Estimates, from a fitted model

# ML-estimated bandgap [electron volts]; ML-estimated bulk modulus [gigapascals]; ML-estimated melting point [K]; ML-estimated room-temperature thermal conductivity [W m⁻¹ K⁻¹]
AuBi5Se8: 0.59, 43.1, 970, 0.60
Zn0.04Cd0.96Se: 1.75, 53, 1500, 4.67
Mg5SeTe4: 3.33, 41.8, 1500, 3.89
Rb2Zn2S3: 3.77, 33.0, 1300, 1.28
HoKSe2: 3.17, 40.4, 1700, 2.80
CaGa2O5Sr: 4.60, 114, 1800, 2.64
Gd0.98Sr0.0094Pb0.0006Tb0.01GaO3: 5.45, 186, 2000, 4.70
Sn0.98Y0.02Se2: 1.17, 32.4, 930, 4.79